Machine-learning estimates, not calculations

Q: What does ML-hybrid DFT (HSE06) give for F on O's site next to interstitial Be in hexagonal La2O3 in P-3m1?
A: The association energy (isolated defects minus complex) for (F$_\text{O}$-Be$_\text{i}$)$^{+1}$ formed from F$_\text{O}^{+1}$ + Be$_\text{i}^{0}$ is 0.1 eV.

Task: estimate the ML-hybrid DFT (HSE06) result for the Be–vacancy complex (Be$_\text{i}$–V$_\text{N}$) in wurtzite aluminum nitride (remark: shallow levels aren't counted).
Answer: (-1/-2) thermodynamic transition level above the valence band edge 5.38 eV

Task: estimate the surrogate hybrid DFT (HSE06) result for Ge on Ga's site next to In on As's site in CuAu-I ordered InGaAs2 in P-4m2 (an ordered alloy).
Answer: association energy (isolated defects minus complex) for Fermi level in the middle of the gap 0.76 eV

Task: estimate the ML-hybrid DFT (HSE06) result for Li on Zn's site next to Zr on Zn's site in wurtzite ZnO in P63mc.
Answer: association energy (isolated defects minus complex) for Fermi level at the valence band maximum 0.98 eV

Q: What does surrogate hybrid DFT (HSE06) give for the vacancy–Sr complex (V$_\text{Al}$–Sr$_\text{Al}$) in sapphire (alumina) (remark: shallow levels aren't counted)?
A: The (0/-1) thermodynamic transition level above the valence band edge is 1.45 eV.

Task: estimate the estimated DFT (r2SCAN) result for W$_\text{i}$ diffusion in gallium arsenide (GaAs) in F$\bar{4}$3m (zinc-blende, 3+ charge state).
Answer: migration barrier 1.56 eV

Task: estimate the ML-estimated hybrid DFT (HSE06) result for interstitial Cr next to interstitial Mn in monoclinic ZrO2 in P21/c (remark: shallow levels aren't counted).
Answer: (+2/+1) thermodynamic transition level above the valence band edge 3.22 eV

Task: estimate the ML-estimated DFT (r2SCAN) result for Mo migration by the vacancy mechanism in Ga2O3 in C2/m (β-phase, on Ga's site, paired with a vacancy of Ga, charge 0).
Answer: migration barrier 2.99 eV

Task: estimate the surrogate hybrid DFT (HSE06) result for the complex formed by a vanadium-for-Si substitution and a vanadium-for-Si substitution in zinc-blende SiGe (long-range-ordered alloy).
Answer: association energy (isolated defects minus complex) for neutral defects 0.34 eV

Task: estimate the ML-hybrid DFT (HSE06) result for the complex formed by vanadium at an interstitial site and a C-site vacancy in 4H-silicon carbide.
Answer: association energy (isolated defects minus complex) for neutral defects 3.89 eV

Q: What does ML-hybrid DFT (HSE06) give for Cr$_\text{i}$ diffusion in HZO (HfZrO$_{4}$) in Pc (ordered ferroelectric, 1+ charge state)?
A: The migration barrier is 2.24 eV.

Q: What does surrogate hybrid DFT (HSE06) give for the vacancy–Ni complex (V$_\text{Ga}$–Ni$_\text{Ga}$) in zinc-blende gallium antimonide in F$\bar{4}$3m?
A: The association energy (isolated defects minus complex) for (Ni$_\text{Ga}$-V$_\text{Ga}$)$^{-2}$ formed from Ni$_\text{Ga}^{-1}$ + V$_\text{Ga}^{-1}$ is 0.02 eV.

Q: What does estimated hybrid DFT (HSE06) give for the Be–Be complex (Be$_\text{i}$–Be$_\text{Ge}$) in α-quartz germanium dioxide?
A: The association energy (isolated defects minus complex) for Fermi level in the middle of the gap is 4.08 eV.

Task: estimate the surrogate DFT (r2SCAN) result for S migration by the vacancy mechanism in Ni in Fm-3m (fcc, on Ni's site, paired with a vacancy of Ni).
Answer: migration barrier 1.11 eV

Q: What does ML-hybrid DFT (HSE06) give for the O–C complex (O$_\text{i}$–C$_\text{i}$) in β-silicon nitride?
A: The association energy (isolated defects minus complex) for (C$_\text{i}$-O$_\text{i}$)$^{+2}$ formed from C$_\text{i}^{+2}$ + O$_\text{i}^{0}$ is 1.91 eV.

Q: What does surrogate hybrid DFT (HSE06) give for the O–Te complex (O$_\text{i}$–Te$_\text{O}$) in monoclinic hafnium oxide in P2$_{1}$/c (remark: shallow levels aren't counted)?
A: The (+4/+2) thermodynamic transition level below the conduction band edge is 4.22 eV.